Estimated by a model fitted to DFT

According to ML-predicted HSE06, the fluorine-chromium pair ($\mathrm{F_{C}}$–$\mathrm{Cr_{i}}$) in 4H-SiC (remark: shallow levels aren't counted) has a double donor level (2+/+) above E$_v$ of 1.36 eV.

According to estimated HSE06, Nb on Mo's site next to a vacancy of S in 2H-MoS2 (P63/mmc) (remark: shallow levels aren't counted) has a double acceptor level (-/2-) above E$_v$ of 1.34 eV.

According to estimated HSE06, the tantalum-tantalum pair ($\mathrm{Ta_{Hf}}$–$\mathrm{Ta_{Hf}}$) in ordered Hf$_{0.5}$Zr$_{0.5}$O$_2$ (#7) (atomically ordered alloy) (remark: shallow levels aren't counted) has a transition level (3-/4-) above E$_v$ of 5.35 eV.

According to surrogate HSE06, the lanthanum-strontium pair ($\mathrm{La_{Ga}}$–$\mathrm{Sr_{Ga}}$) in CuAu-I ordered In$_{0.5}$Ga$_{0.5}$As (#115) (atomically ordered alloy) (remark: shallow levels aren't counted) has an acceptor level (0/-) above E$_v$ of 0.13 eV.